Learned estimates of DFT results for possibly hypothetical materials (not simulated directly)

With ML-r2SCAN with HSE06's shift, we obtain for amorphous 27.4In2O3·49.7SnO2·22.9WO3 (remark: a learned potential made the glass; this method failed a lab check) an estimated E_Tauc of 3.2 eV.
With ML-r2SCAN with HSE06's shift, we obtain for amorphous Hf66Sc22Al12 oxynitride with 22% N (remark: a learned potential made the glass; this method failed a lab check) an estimated E_Tauc of 3.9 eV.
Calculations on amorphous 55CaO·45SiO2 with ML-r2SCAN with HSE06's shift (remark: a learned potential made the glass; this method failed a lab check) yield an estimated E_Tauc of 6.1 eV.
Calculations on amorphous Al55Y36Hf9 oxide with ML-r2SCAN with HSE06's shift (remark: a learned potential made the glass; this method failed a lab check) yield an estimated E_Tauc of 5.8 eV.